| Compound | Symmetry | Functional | Result |
|---|---|---|---|
| monoclinic Pd<sub>4</sub>Si<sub>2</sub>Pt<sub>3</sub> | P2/m | ML-DFT (r2SCAN) | optical dielectric constant (imaginary part, 633 nm) 20 |
| orthorhombic RbGaH<sub>4</sub> | Pnma | ML-DFT (r2SCAN) | lattice vibrational free energy at 1000 K -160 meV atom⁻¹ |
| tetragonal Sr<sub>2</sub>CaLa<sub>2</sub>Y | I4/mmm | ML-DFT (r2SCAN) | bulk modulus 18 GPa |
| rhombohedral RaGa<sub>2</sub>As<sub>2</sub>O<sub>7</sub> | R32 | ML-DD-r²SCANH with spin-orbit coupling | smallest vertical gap relative to the band gap E<sub>g</sub>, both from DD-r2SCANH 0.16 eV |